Estimates, from a fitted model

Columns: ML-estimated high-frequency dielectric constant; ML-estimated formation enthalpy [eV/atom]; ML-estimated Debye temperature [K]; ML-estimated energy gap [eV]; ML-estimated highest phonon frequency [cm^-1]
BaGd2O4, 4.20 -3.56 345 4.92 590
Sr2Ni2Fe12O22, 5.4 -1.86 521 1.80 710
AlS, 5.9 -1.22 323 2.64 480
Al0.75Au0.25N, 7.0 -1.00 571 2.30 840
CrP12Fe4, 19.6 -0.46 676 0.14 510
GaAsI3Cl3, 4.39 -0.68 129 2.60 360
Gd2MgO4, 4.07 -3.56 441 5.67 630
Tm2W3O12, 3.81 -2.75 299 3.89 980
Ga7CuTe17, 11.0 -0.33 200 0.78 230
Sn3GeMo3I22, 7.1 -0.36 111 1.31 230
K4GaF7, 1.91 -3.09 322 8.94 490
Rb2Na0.94K0.06CrF6, 2.07 -3.12 355 4.43 530
La3AlNiS7, 5.8 -1.93 289 1.92 470
Nd2Y4O9, 3.78 -3.87 437 5.12 600
Ba5SrTe6, 5.4 -2.00 174 3.11 120
GaO2Tl, 4.57 -1.57 242 3.16 690
Ce4Zn3Fe6S18, 8.9 -1.28 298 0.84 390
TlH, 8.1 0.23 107 2.05 970
In2B(VO4)3, 3.71 -2.27 395 2.93 1200
FeTa2Cl13, 3.84 -1.39 158 2.46 430
In2NiSe4 (Fd-3m, no. 227), 9.0 -0.56 185 0.97 250
LaBaAsO, 7.3 -2.41 243 1.30 390
Ba2Mg2Co12O22, 5.5 -1.69 439 1.24 740
Ag6Cd4Cs4S7Se2, 5.3 -0.74 170 1.93 300